Estimated by a model fitted to DFT

Q: What does ML-estimated HSE06 give for W on the Hf sublattice with the Cu-on-Hf substitution as its nearest neighbour in HfSiO4 [I41/amd] (remark: shallow levels aren't counted)?
A: The energy of the +1/0 transition above the valence band top is 1.38 eV.

Q: What does estimated HSE06 give for the nearest-neighbour configuration of O substituting for C and Mn at an interstitial site in C [Fd-3m] (remark: shallow levels aren't counted)?
A: The location of ε(+1/0) above the valence band edge is 2.94 eV.